Estimates, from a fitted model

Table. ML-estimated band gap [eV].
SrAg2SiSe4: 1.6
Cu2Ga0.02Ge0.98Se3: 1.0
YNbS4: 1.6
NaErCl3.99Br0.01: 6.4
InSb0.01P0.99: 1.3
CuGaS1.82Se0.18: 2.3
K0.9Na0.1LaS2: 3.7
ZnIn2Se3.05Te0.95: 1.7